Machine-learning estimates for materials that may not exist (not simulated directly)

ML-DFT-r2SCAN run on TiSiO₄ [R3], neutral O vacancy defect, O-rich finished: E_form = 5.81 eV
ML-DFT-r2SCAN run on BaSnW2O8 [P21], neutral Ba vacancy, Ba-rich finished: E_form = 8.77 eV
ML-DFT-r2SCAN run on Mo₂PC [Cmcm], neutral Mo vacancy defect, Mo-rich finished: E_form = 1.77 eV
ML-DFT-r2SCAN run on intermetallic Y₁₁Pd₄In₉ [Cmmm], neutral In vacancy defect, In-rich finished: E_form = 2.20 eV
ML-DFT-r2SCAN run on PuMn₇Fe₇Sb₁₅O₄₇ [P1], neutral O vacancy defect, O-rich finished: E_form = 2.47 eV
ML-DFT-r2SCAN run on Fe₅B₂Al [I4/mcm], neutral B vacancy defect, B-rich finished: E_form = 1.52 eV
ML-DFT-r2SCAN run on intermetallic LaY₁₄Mg [Amm2], neutral Y vacancy defect, Y-rich finished: E_form = 1.43 eV
ML-r²SCAN+U run on Cs3PtO4 [I4/mmm], neutral O vacancy, O-rich finished: E_form = 1.26 eV
ML-DFT-PBEsol run on Bi₄Mn₉O₁₈ (bismuth manganese oxide) [P1̄], neutral O vacancy defect, O-rich finished: E_form = 2.70 eV
ML-DFT-r2SCAN run on Rb₂NaSr₈Cu₂Pd [Imma], neutral Na vacancy defect, Na-rich finished: E_form = 0.54 eV
ML-DFT-r2SCAN run on LaGaO₃ (lanthanum gallium oxide) [P6₃cm], neutral O vacancy defect, O-rich finished: E_form = 4.61 eV
ML-DFT-r2SCAN run on corundum-type Mg₄Nb₂O₉, neutral O vacancy defect, O-rich finished: E_form = 6.27 eV